Predictions of a model fitted to DFT (not first-principles results)

With ML-r²SCAN, we obtain for mercury in hexagonal close-packed cobalt at 700 K a free energy of grain boundary segregation of -0.63 eV.

With ML-r2SCAN with hybrid band edges, we obtain for a-B₂Sr₂O₅/GaN (remark: a learned potential made the glass; this method failed a lab check) a conduction band lineup (B₂Sr₂O₅ measured from GaN) of 2.32 eV.

Calculations on Ti4GeAs7 [Pm] with ML-PBEsol yield a ρ(300 K) of 46.3 μΩ·cm.

Calculations on Ir₂Cu₄In₃Zn₂₇Sr₂ [R3m, #160] with ML-r²SCAN yield an estimated energy band gap of 0.00 eV.